Machine-learning estimates, not calculations

Formula, Space group, System, Method, Remark, Result
wurtzite GaN, -, substitutional Si on the N site next to a single Te atom replacing N, ML-estimated HSE06, shallow levels aren't counted, "+3/+2 level, VBM-referenced 0.29 eV"
silicon, -, V_Si-Co_i pair, ML-estimated HSE06, shallow levels aren't counted, transition level above valence band (+1/0) 0.13 eV
monoclinic ZrO2, P21/c, Mg_Zr-N_i complex, ML-HSE06, shallow levels aren't counted, E(-1/-3) − E_VBM 3.2 eV
rutile GeO2, -, "extra, interstitial nickel atom beside an O_Ge substitution", ML-estimated HSE06, shallow levels aren't counted, transition level above valence band (+2/+1) 1.74 eV
HfSiO4, I41/amd, Na on the Hf site next to Ti at a Si site, ML-HSE06, shallow levels aren't counted, location of ε(-3/-4) above the valence band edge 6.08 eV
beta-Ga2O3, C2/m, Mo occupying one Ga site paired with Cl on the O sublattice at nearest-neighbour distance, ML-predicted HSE06, shallow levels aren't counted, transition level above valence band (+4/+3) 1.02 eV
HfZrO4, Pc, "Ga on Hf's site next to interstitial Li, an ordered alloy", ML-predicted HSE06, shallow levels aren't counted, transition level for +1/0 relative to the VBM 0.61 eV
α-Al2O3, -, Cl on O's site next to Ge on Al's site, ML-HSE06, shallow levels aren't counted, -1/-2 level relative to the VBM 7.34 eV
beta-SiC, -, B on the C sublattice in the first coordination shell of a single Ga atom replacing C, surrogate HSE06, shallow levels aren't counted, transition level for +1/0 relative to the VBM 0.58 eV
monoclinic HfO2, -, 1NN complex of F at an interstitial site with the N interstitial, estimated HSE06, shallow levels aren't counted, +3/+2 ionization level above the VBM 0.38 eV
wurtzite AlN, -, S substituting for N paired with the Na interstitial at nearest-neighbour distance, ML-predicted HSE06, shallow levels aren't counted, transition level above valence band (+1/0) 4.81 eV
zinc-blende SiGe, F-43m, "1NN complex of one S atom in place of a host Ge atom with one Ni atom in an interstitial position, an ordered alloy", ML-HSE06, shallow levels aren't counted, ε(+1/0) − E_V 0.57 eV
zinc-blende GaAs, -, Y-on-Ga substitution and one Ag atom in place of a host Ga atom on neighbouring sites, ML-estimated HSE06, shallow levels aren't counted, "-1/-2 level, VBM-referenced 0.58 eV"
InGaZnO4, P2/m, "nearest-neighbour configuration of Zr at a site normally held by Ga and N at an interstitial site, an ordered alloy", estimated HSE06, shallow levels aren't counted, ε(+3/+2) above the valence band maximum 0.51 eV
zinc-blende CdTe, -, interstitial K beside F in place of one Te atom, ML-predicted HSE06, shallow levels aren't counted, transition level for +2/0 relative to the VBM 1.08 eV
bulk 2H-MoS2, -, Ca substituting for Mo next to O in place of one S atom, ML-estimated HSE06, shallow levels aren't counted, "-1/-2 level, VBM-referenced 0.65 eV"